| Formula | Space group | Functional | Reflectance at 650 nm [%] |
|---|---|---|---|
| Hf7Nb3InCuIr6 | P4/mmm, no. 123 | ML-r2SCAN meta-GGA | 56 |
| Sc5As4S | I4/m, no. 87 | ML-r2SCAN meta-GGA | 38 |
| Sc3ZnGa3Ge2 | P-62m, no. 189 | ML-r2SCAN meta-GGA | 56 |
| Ca2AgIn | Fm-3m, no. 225 | ML-r2SCAN meta-GGA | 48 |